Properties predicted by machine learning (not calculations).

Within ML-r²SCAN+rVV10, Co (10-10)/1L PdSe₂ is found to have an unrelaxed interfacial cleavage energy of 3.57 J/m².

Within ML-r2SCAN, iodine in copper at 850 K is found to have a ΔG_seg (bulk → GB) of -1.26 eV.

The (02-21) surface plane of intermetallic Nb₂PdBe₃ (R-3m) was studied in ML-r²SCAN+rVV10, where its electron work function equals 4.25 eV.

GaTiF₅ (gallium titanium fluoride) (C2/c) was studied in ML-r²SCAN+U, where its electron effective mass equals 9.3 m_0.

Within ML-r2SCAN, Li3Mn6Ga2Si (P-6m2) is found to have an incompressibility of 63 GPa.

a-Si₁₆As₇Te₆₁S₁₆ was studied in ML-r²SCAN+rVV10 (remark: a learned potential made the glass), where its volumetric mass density equals 4.55 g/cm³.

Within ML-HSE06 + spin-orbit coupling, GaSb/MgSe on InP(001) (remark: this method failed a lab check) is found to have a valence-band edge of the first layer above that of the second layer of 2.54 eV.

Within ML-r²SCAN+rVV10, the (310) surface plane of ordered Cu₃Sb₀.₅As₀.₅ (I2₁3) is found to have a surface energy per unit area of 1.01 J/m².